Machine-learning estimates, not calculations

{"formula": "sinoite (disilicon dinitride oxide)", "case": "Ga–Ba complex (GaN–BaSi)", "xc": "ML-HSE06", "remark": "shallow levels aren't counted", "charge-state transition level (2+/+) referenced to the VBM [eV]": 0.99}
{"formula": "wurtzite zinc oxide", "sg": "P6_3mc, no. 186", "case": "Be–As complex (Be_i–As_Zn)", "xc": "ML-estimated HSE06", "remark": "shallow levels aren't counted", "charge-state transition level (5+/4+) referenced to the VBM [eV]": 0.58}
{"formula": "monoclinic ZrO2", "sg": "P21/c", "case": "As on O's site next to As on Zr's site", "xc": "ML-estimated HSE06", "remark": "shallow levels aren't counted", "charge-state transition level (8+/6+) referenced to the VBM [eV]": 0.54}
{"formula": "ferroelectric orthorhombic hafnium oxide", "case": "Sr–Br complex (SrHf–BrO)", "xc": "ML-HSE06", "remark": "shallow levels aren't counted", "charge-state transition level (3+/+) referenced to the VBM [eV]": 0.76}
{"formula": "4H-SiC", "sg": "P63mc", "case": "Ni on Si's site next to Sn on Si's site", "xc": "surrogate HSE06", "remark": "shallow levels aren't counted", "charge-state transition level (-/2-) referenced to the VBM [eV]": 2.22}
{"formula": "silicon-I", "case": "Ni–Co complex (Ni_i–Co_i)", "xc": "surrogate HSE06", "remark": "shallow levels aren't counted", "charge-state transition level (+/0) referenced to the VBM [eV]": 1.02}
{"formula": "2H-tungsten diselenide", "sg": "P6_3/mmc, no. 194", "case": "Si–Al complex (SiW–AlW)", "xc": "surrogate HSE06", "remark": "shallow levels aren't counted", "charge-state transition level (0/-) referenced to the VBM [eV]": 0.28}
{"formula": "beta-silicon nitride", "case": "O–Ca complex (ON–CaSi)", "xc": "ML-estimated HSE06", "remark": "shallow levels aren't counted", "charge-state transition level (0/-) referenced to the VBM [eV]": 1.08}